Neural-network predictions for known or invented materials

Compound; Space group; Theory; Remark; Result
Mg5Pd9Pt6Au10; P3m1, #156; ML-r²SCAN; -; shear modulus 46.0 GPa
AlAs/AlAsSb (Sb fraction 0.125) interface on a (001) In0.4375Ga0.5625P substrate; -; ML-HSE06 + SOC; this method failed a lab check; electron barrier from the first layer into the second -0.05 eV
Mg3ZnO4; P-43m, #215; ML-HSE06; -; estimated band gap 4.34 eV
FeCo4Ir(031) surface; Pmmm, #47; ML-r²SCAN; -; surface energy 2.39 J/m2